About these data: all values are estimated by a machine-learned model of the named method and are neither calculated nor measured. Some random noise has been added.

We report the ML-predicted HSE06 neutral-state binding energy for a complex of Cl at an interstitial site and N at a site normally held by O at nearest-neighbour separation in rutile TiO2 as 1.49 eV.
For the pair binding energy (neutral charge states, negative if unbound) of the first-neighbour pair formed by an empty O lattice site and H at an interstitial site in hafnon, HfSiO4, ML-predicted HSE06 yields 3.7 eV.
Here the complex binding energy (sum of the two neutral formation energies minus that of the neutral pair) for substitutional Bi on the C site as a nearest neighbour of a single Ru atom replacing Si in SiC (F-43m) is given by ML-predicted HSE06 as 3.2 eV.
Applied to the O_i defect and an interstitial Cr atom in adjacent positions in the β-Ga2O3 lattice, ML-predicted HSE06 gives the defect-pair binding energy (all species neutral, positive for attraction) as 4.21 eV.
With the ML-predicted HSE06 functional, the binding energy for the first-neighbour pair formed by N at an interstitial site and Cl occupying one O site in cuprite Cu2O (remark: all defects neutral) works out to about 3.04 eV.
For the nearest-neighbour configuration of the Ti interstitial and an interstitial Ni atom in zinc-blende CdTe, the pair stabilization energy (energy saved by combining two neutral defects into a neutral complex) expected from ML-predicted HSE06 is 2.1 eV.
Result for Ga substituting for Zr immediately neighbouring one Mn atom in place of a host Zr atom in ZrO2 (P21/c) (remark: all defects neutral), ML-predicted HSE06 level, binding energy: 0.8 eV.
Using ML-predicted HSE06, we find that the defect-pair binding energy (all species neutral, positive for attraction) for bixbyite Sc2O3 containing Ni at a site normally held by Sc and one Cl atom in place of a host O atom as nearest neighbours is 2.2 eV.
